Predictions of a model fitted to DFT for materials that may not exist.

We ran an ML model of the study of a defect (r²SCAN+rVV10, against HSE06's band edges) on the C_Se defect in orthorhombic Ge4TeSe3 (space group Pmn21, no. 31) (remark: further charges may be stable) and found that its defect formation energy E_f (EF at midgap, most favorable chemical potentials) is 2.48 eV. We ran ML-r²SCAN+rVV10 on monolayer PtTe2 on Re(10-10) and found that its unrelaxed work of separation W_sep is 2.49 J/m^2. We ran ML-r²SCAN+U+rVV10 on orthorhombic BeTiCl4 (space group Cmcm, no. 63) and found that its conduction-band effective mass is 9.1 m_0. When orthorhombic Mg3InN3 (space group Pnma, no. 62) is calculated with ML-r2SCAN, the predicted band-gap energy is 1.23 eV. We ran ML-r²SCAN+rVV10 on P-6m2 LiPd(10-10) on I-42d MgGeP2(110) (remark: this method failed a lab check) and found that its W_sep is 2.32 J/m^2. We ran ML-r2SCAN on orthorhombic W6Ge5 (space group Ibam, no. 72) and found that its intraband plasma energy at the r2SCAN level is 2.68 eV. We ran ML-r2SCAN on hexagonal MoMn2 (space group P63/mmc, no. 194) and found that its Drude plasma energy ħΩ_p is 1.64 eV. When monoclinic KGaH3 (space group P21/c, no. 14) is calculated with ML-HSE06, the predicted band-gap energy is 4.52 eV. When monoclinic Ca2Pd2Ag3 (space group C2/m, no. 12) is calculated with ML-r2SCAN, the Drude plasma energy ħΩ_p is 4.79 eV. We ran ML-r²SCAN+rVV10 on tetragonal Y6InGe2Se3 (space group I41/amd, no. 141) and found that its incompressibility is 73 GPa. We ran ML-r²SCAN+rVV10 on amorphous Si76Hf24 oxide (remark: a learned potential made the glass) and found that its elastic modulus is 70 GPa. We ran ML-r2SCAN on gold containing dissolved hafnium at 750 kelvin and found that its Gibbs energy of GB segregation is -0.16 eV. We ran ML-r2SCAN on tetragonal ScAu4 (space group I4/m, no. 87) and found that its formation energy from the elements is -0.57 eV per atom. We ran ML-DD-RSH-CAM on P vacancy in MgSiAsP (space group I212121) (remark: further charges may be stable) and found that its trap level Et − Ev (0/-1) is 1.34 eV. When triclinic Sr3Y6MgSc2S16 (space group P-1, no. 2) is calculated with ML-r²SCAN+rVV10, the κL (avg., isotopically pure, 300 K, r2SCAN-BTE) is 2.70 W/m-K. We ran ML-r2SCAN on silver containing dissolved chlorine at 450 kelvin and found that its Gibbs energy of GB segregation is -0.53 eV. When triclinic Bi3OsO7 (space group P1, no. 1) is calculated with ML-r²SCANh, the static dielectric constant ε0 is 50.3. We ran ML-r²SCAN with hybrid band edges on the AlGaAs2/MgO1.29Zr0.14 interface (remark: a learned potential made the glass; this method failed a lab check) and found that its conduction band offset Ec(Mg1O1.29Zr0.14) − Ec(AlGaAs2) is 0.97 eV. When an amorphous SiO2/HfO2 stack with an oxide layer whose cations are 75% polonium and 25% calcium is calculated with ML-r2SCAN (remark: a learned potential made the glass; this method failed a lab check; the HfO2 is largely crystalline), the ΔVth is -0.871 V. When Ti2Cd5Sn4Se4O9 (space group P-1) is calculated with ML-r²SCAN+rVV10, the incompressibility is 43.5 GPa. We ran an ML model of a learned potential on melt-quenched amorphous Se-As-Ge-Te (31 at.% As, 17 at.% Ge and 12 at.% Te, balance Se) and found that its dens. is 4.43 g/cm³. We ran ML-r2SCAN on YLuPd2O7 (space group P2/c) and found that its static dielectric constant ε0 is 17.9. When monoclinic C4H10O6Zn (space group C2/c, no. 15) is calculated with ML-r²SCAN+rVV10, the predicted band-gap energy is 5.62 eV. When cubic MgPo(110) (space group F-43m, no. 216) is calculated with ML-r2SCAN, the valence band maximum below the vacuum level is 5.63 eV.